Estimated by a model fitted to DFT

- chalcopyrite magnesium germanium arsenide (001) on top of loellingite iron diarsenide (101): ML-predicted r2SCAN+rVV10 W_sep 1.87 J/m^2
- Pm-3n W(110) on P4/mbm V3B2(110): ML-predicted r2SCAN+rVV10 W_sep 5.83 J/m^2
- tetragonal zinc fluoride (100) on top of ε-GaSe(0001): ML-predicted r2SCAN+rVV10 W_sep 0.29 J/m^2
- tetragonal Mn2Au(001) on top of orthorhombic scandium monosilicide (111): ML-predicted r2SCAN+rVV10 W_sep 2.61 J/m^2
- lanthanum(111) bonded to α-silicon nitride-structured silicon nitride (10−10): ML-predicted r2SCAN+rVV10 (remark: this method failed its lab check) W_sep 3.4 J/m^2
- CrB-type tantalum monoboride (010) on top of MAX-phase Ti2GaN(10-10): ML-predicted r2SCAN+rVV10 W_sep 3.65 J/m^2
- cubic iridium(110) on top of tetragonal Sm2O2Te(103): ML-predicted r2SCAN+rVV10 (remark: this method failed a lab check: work of separation) W_sep 2.17 J/m^2
- face-centered cubic palladium(100) on top of rhombohedral RbErS2(10-11): ML-predicted r2SCAN+rVV10 (remark: this method failed a lab check: work of separation) W_sep 1.32 J/m^2
- orthorhombic antimony selenide (100) on top of orthorhombic LiC(101): ML-predicted r2SCAN+rVV10 W_sep 0.24 J/m^2
- hexagonal zirconium diboride (11-20) on top of cubic strontium selenide (100): ML-predicted r2SCAN+rVV10 (remark: this method failed a lab check: work of separation) W_sep 1.05 J/m^2
- Pm-3n Nb3Au(100) on P63/mmc CuScO2(11-20): ML-predicted r2SCAN+rVV10 (remark: this method failed a lab check: work of separation) W_sep 2.17 J/m^2
- Fm-3m ThN(100) on Fm-3m Cu(111): ML-predicted r2SCAN+rVV10 W_sep 2.43 J/m^2
- Pnma Bi2S3(100) on I-4 ZnIn2Se4(100): ML-predicted r2SCAN+rVV10 W_sep 0.2 J/m^2
- tetragonal zirconium dihydride (101) on top of chalcopyrite magnesium germanium phosphide (100): ML-predicted r2SCAN+rVV10 (remark: this method failed a lab check: work of separation) W_sep 1.9 J/m^2
- titanium(0001) bonded to lanthanum aluminate (11−20): ML-predicted r2SCAN+rVV10 (remark: this method failed a lab check: a work of adhesion's change between two substrates) W_sep 2.5 J/m^2
- bcc cesium(110) on top of tetragonal Mo3B2(110): ML-predicted r2SCAN+rVV10 W_sep 1.19 J/m^2
- aluminum(001) bonded to lithium chloride (110): ML-predicted r2SCAN+rVV10 (remark: this method failed a lab check: a work of adhesion's change between two substrates) W_sep 0.26 J/m^2
- orthorhombic titanium monosilicide (001) on top of monoclinic niobium ditelluride (20-1): ML-predicted r2SCAN+rVV10 W_sep 1.4 J/m^2
- tetragonal Sr2ZnN2(110) on top of hexagonal manganese telluride (10-10): ML-predicted r2SCAN+rVV10 W_sep 0.55 J/m^2
- cubic trivanadium silicide (110) on top of MgCu2-type ScNi2(100): ML-predicted r2SCAN+rVV10 W_sep 4.59 J/m^2
- P4/mmm TiAl(110) on Pm-3m SrMnO3(110): ML-predicted r2SCAN+rVV10 (remark: this method failed a lab check: work of separation) W_sep 3 J/m^2
- orthorhombic scandium monosilicide (111) on top of hexagonal Hf3Al3C5(0001): ML-predicted r2SCAN+rVV10 W_sep 2.23 J/m^2
- tetragonal molybdenum monoboride (001) on top of tetragonal Si3Ge(112) [diamond structure (110)]: ML-predicted r2SCAN+rVV10 (remark: this method failed a lab check: work of separation) W_sep 2.68 J/m^2
- C2/m Hf2Te(001) on Fm-3m Cs2TeBr6(100): ML-predicted r2SCAN+rVV10 (remark: this method failed a lab check: work of separation) W_sep 0.39 J/m^2
- Fm-3m KF(100) on I-42d MgSiAs2(001): ML-predicted r2SCAN+rVV10 W_sep 0.17 J/m^2
- CuAu-I-type platinum manganese (001) on top of 3R-CuCrO2(1-102): ML-predicted r2SCAN+rVV10 (remark: this method failed a lab check: work of separation) W_sep 1.85 J/m^2
- P6/mmm ZrB2(0001) on Fm-3m AgCl(100): ML-predicted r2SCAN+rVV10 (remark: this method failed a lab check: work of separation) W_sep 2.76 J/m^2
- Sn(100) on Cu2O(111) (cuprite structure): ML-predicted r2SCAN+rVV10 (remark: this method failed a lab check: a work of adhesion's change between two substrates) W_sep 1.26 J/m^2
- hexagonal tungsten mononitride (10-12) on top of emplectite BiCuS2(001): ML-predicted r2SCAN+rVV10 (remark: this method failed a lab check: work of separation) W_sep 2.67 J/m^2
- P4/mmm TaRu(110) on Fm-3m NbC(100): ML-predicted r2SCAN+rVV10 W_sep 3.77 J/m^2
- strontium(001) bonded to V-terminated SrVO3(001): ML-predicted r2SCAN+rVV10 (remark: this method has passed no lab check, and failed one on pairs that react) W_sep 2.47 J/m^2
- cobalt aluminide (110) bonded to Ti-terminated pentatitanium trisilicide (10−11): ML-predicted r2SCAN+rVV10 (remark: this method has passed no lab check, and failed one on pairs that react) W_sep 3.53 J/m^2